Machine-learning estimates, not calculations

{"formula": "Fm-3m TiN(100) on Fm-3m CsF(100)", "xc": "ML-estimated r²SCAN+rVV10", "remark": "this method failed a lab check: work of separation", "work of separation [J/m²]": 0.61}
{"formula": "film of LaZn (110) on cubic CdSe (110)", "xc": "ML-estimated r²SCAN+rVV10", "remark": "this method failed a lab check: work of separation", "work of separation [J/m²]": 1.52}
{"formula": "film of TaS2 (0001) on B13C2 (0001)", "xc": "ML-estimated r²SCAN+rVV10", "work of separation [J/m²]": 2.31}
{"formula": "film of cubic C (111) on ZnTiO3 (0001)", "xc": "ML-estimated r²SCAN+rVV10", "work of separation [J/m²]": 0.72}
{"formula": "film of TaO2 (100) on LaRhO3 (110)", "xc": "ML-estimated r²SCAN+rVV10", "remark": "this method failed a lab check: work of separation", "work of separation [J/m²]": 1.59}
{"formula": "film of SrTl (100) on CaSe (100)", "xc": "ML-estimated r²SCAN+rVV10", "remark": "this method failed a lab check: work of separation", "work of separation [J/m²]": 0.81}
{"formula": "film of Er2O2Se (0001) on SrTiO3 (100)", "xc": "ML-estimated r²SCAN+rVV10", "work of separation [J/m²]": 1.41}
{"formula": "film of Zn (0001) on GaP (100)", "xc": "ML-estimated r²SCAN+rVV10", "remark": "this method failed a lab check: work of separation", "work of separation [J/m²]": 1.14}
{"formula": "film of Hf3Al3C5 (0001) on CoPt (001)", "xc": "ML-estimated r²SCAN+rVV10", "work of separation [J/m²]": 3.65}
{"formula": "film of Cu3Al (021) on As2Te3 (100)", "xc": "ML-estimated r²SCAN+rVV10", "remark": "this method failed a lab check: work of separation", "work of separation [J/m²]": 1.13}
{"formula": "film of Mo3Al2C (100) on BaS3 (001)", "xc": "ML-estimated r²SCAN+rVV10", "remark": "this method failed a lab check: work of separation", "work of separation [J/m²]": 2.7}
{"formula": "film of LiPd (10-10) on Nb2B3 (111)", "xc": "ML-estimated r²SCAN+rVV10", "work of separation [J/m²]": 3.4}
{"formula": "Pm-3m ErMg(110) on Pm-3m LiTl(100)", "xc": "ML-estimated r²SCAN+rVV10", "work of separation [J/m²]": 1.74}
{"formula": "film of ZrSi2 (001) on BeSe (110)", "xc": "ML-estimated r²SCAN+rVV10", "remark": "this method failed a lab check: work of separation", "work of separation [J/m²]": 0.62}
{"formula": "film of IrO2 (110) on LaRh (001)", "xc": "ML-estimated r²SCAN+rVV10", "work of separation [J/m²]": 3.32}
{"formula": "film of YPt2 (110) on hexagonal MoS2 (0001)", "xc": "ML-estimated r²SCAN+rVV10", "remark": "this method failed a lab check: work of separation", "work of separation [J/m²]": 1.39}